Q: What does an ML model of a dielectric-dependent hybrid with spin–orbit coupling give for a LaScO3/BaTi0.75Hf0.25O3 heterostructure (substrate: GdScO3(001)) (remark: this method failed a lab check)?
A: The barrier height for electrons going from LaScO3 to BaHf0.25Ti0.75O3 is -2.82 eV.

Task: estimate the ML-r2SCAN+rVV10 result for the PbBi2Te2S2 bilayer (remark: this method failed a lab check).
Answer: interlayer separation energy 0.291 J m⁻²

Q: What does ML-r²SCAN give for hexagonal SmHS in No. 194?
A: The rigidity modulus is 66 GPa.

Q: What does ML-r²SCAN give for the (100) face of monoclinic Bi2Ba2O5 in No. 14?
A: The IP is 4.93 eV.

Q: What does an ML model of a calculation of effective masses (r2SCAN on HSE06's structure, without spin-orbit coupling) give for orthorhombic TlRbBr4 in No. 52?
A: The average hole effective mass is 4.4 m_e.

Q: What does ML-r2SCAN+rVV10 give for monoclinic Pd3NiIn6Ba4 in No. 8?
A: The bulk modulus B_0 is 45.8 GPa.

Q: What does ML-r²SCAN give for orthorhombic Au3Nb in No. 44?
A: The heat of formation is -0.10 eV/atom.

Q: What does an ML model of a dielectric-dependent hybrid with spin–orbit coupling give for PbZrO3/La0.5Bi0.5Lu0.5Y0.5O3 on Ba0.5Pb0.5ZrO3(001) (remark: this method failed a lab check)?
A: The barrier height for electrons going from PbZrO3 to La0.5Bi0.5Lu0.5Y0.5O3 is 0.59 eV.

Task: estimate the ML-r²SCAN result for hexagonal Cu3La2Si in No. 194.
Answer: rigidity modulus 26.8 GPa

Q: What does ML-r2SCAN+rVV10 give for the (20-1) face of monoclinic SnNb2Se6 in No. 12?
A: The work function φ is 5.29 eV.

Task: estimate the ML-DD-r2SCANH with spin-orbit coupling result for monoclinic Cs3SiTe3 in No. 12.
Answer: predicted energy gap 3.10 eV

Q: What does an ML model of a dielectric-dependent hybrid with spin–orbit coupling give for a LaAlO3/BiLu0.5Sc0.5O3 heterostructure (substrate: KTaO3(001)) (remark: this method failed a lab check)?
A: The barrier height for electrons going from LaAlO3 to BiSc0.5Lu0.5O3 is -0.72 eV.

Task: estimate the ML-GGA-PBEsol result for monoclinic Ru3Pd22SnAl11 in No. 12.
Answer: bulk resistivity at room temperature 28.0 μΩ·cm

Q: What does ML-r2SCAN+rVV10 give for amorphous B86Ir14 oxide (remark: a learned potential made the glass)?
A: The energy of formation ΔE_f is -2.36 eV/atom.

Task: estimate the ML-r²SCAN result for the (0001) surface of Hf6Mn19C21N6 in P-31m.
Answer: work function φ 5.26 eV

Q: What does ML-r2SCAN+rVV10 give for triclinic C10H24Br6Na2P2 in No. 2?
A: The average electron effective mass is 2.04 m_e.

Q: What does ML-r2SCAN+rVV10 with HSE06 band edges give for a W(110)/Mg-terminated KMgF3(001) (cubic perovskite structure) stack?
A: The electron barrier height is 4.29 eV.

Q: What does ML-BEEF-vdW, on RPBE's structures give for the (001) face of tetragonal Ru4CaP3 in No. 123?
A: The CO adsorption energy (BEEF-vdW) is -0.91 eV.

Task: estimate the ML-r2SCAN+U result for monoclinic Mn3ZnCuO8 in No. 12.
Answer: heat of formation -1.65 eV/atom

Task: estimate the ML-r2SCAN on a learned potential's paths result for P migration by the vacancy mechanism in SrP2 in Imma (path: the easiest).
Answer: migration energy ΔE_m 0.61 eV

Q: What does ML-r2SCAN+U give for the (001) face of tetragonal MoBaO4 in No. 88?
A: The IP is 7.20 eV.

Task: estimate the ML-r2SCAN+rVV10 result for cubic ZnS(111)A with a Hf2Te(001) overlayer (remark: this method failed a lab check).
Answer: work of interfacial separation 0.92 J m⁻²

Q: What does ML-r2SCAN+rVV10 with HSE06 band edges give for BaTiSi3O9(0001) on a MgSiAs2(100) substrate?
A: The barrier height for holes going from BaTiSi3O9 to MgSiAs2 is -3.02 eV.

Task: estimate the ML-GGA-PBEsol result for orthorhombic Re4Mo5W3V2 in No. 51.
Answer: bulk modulus B_0 311 GPa

Task: estimate the ML-r2SCAN+rVV10 with HSE06 band edges result for MgH2(100) on an AgAlS2(101) substrate.
Answer: barrier height for holes going from MgH2 to AgAlS2 -1.32 eV

Q: What does ML-r2SCAN+rVV10 give for YNi2(110) with a BaGeO3(001) overlayer (remark: this method failed a lab check)?
A: The work of interfacial separation is 1.67 J m⁻².

Task: estimate the ML-r²SCAN result for tetragonal NbZr6YN8 in No. 119.
Answer: average linear thermal expansivity at room temperature 7.2 ×10⁻⁶ K⁻¹

Q: What does ML-r2SCAN with HSE06 band edges give for interstitial C in YC2N3 in P-3m1 (in the growth that favours it most) (remark: further charges may be stable)?
A: The formation energy for E_F in the middle of the band gap is 3.31 eV.

Q: What does ML-r²SCAN give for orthorhombic Ti21Si6V6N22 in No. 25?
A: The rigidity modulus is 174 GPa.

Task: estimate the ML-r2SCAN+rVV10 with HSE06 band edges result for the Mn_Si defect in monoclinic MnSiS3 in No. 12 (remark: further charges may be stable).
Answer: charge-state transition level (+1/0) referenced to the VBM 0.45 eV

Task: estimate the ML-r²SCAN result for amorphous SiO2/HfO2 with an oxide layer of 75% Pm and 25% Mo (remark: a learned potential made the glass; this method failed a lab check; the HfO2 is largely crystalline).
Answer: V_t shift -0.423 V

Task: estimate the ML-r2SCAN+rVV10 with HSE06 band edges result for Zr3GeO8(101) on a ferroelectric orthorhombic HfO2(210) substrate.
Answer: barrier height for holes going from Zr3GeO8 to HfO2 -0.15 eV